{"formula": "Al15AuIr4La5", "sg": "No. 107", "xc": "ML-r²SCAN", "shear modulus [GPa]": 44}
{"formula": "Ag3O12Ru4Zn", "sg": "No. 160", "xc": "ML-r²SCAN", "shear modulus [GPa]": 61}
{"formula": "Sr30Ir5Pd2Rh3", "sg": "Amm2", "xc": "ML-r2SCAN+rVV10", "shear modulus [GPa]": 12}
{"formula": "LiPd", "sg": "No. 187", "xc": "ML-r²SCAN", "shear modulus [GPa]": 36}